# Estimates from a network trained on simulations for materials that may not exist (not first-principles results)

Crystal; Space group; Method; Optical permittivity ε_opt
Ag3BiF6; P1; ML-HSE06; 3.1
Ca3Ti4Cd9Ni4O24; P-1; ML-HSE06; 4.7
NaVO2; C2/m; ML-HSE06; 4.0
PoBr2Cl2; Immm; ML-r²SCAN and r²SCAN+rVV10; 5.0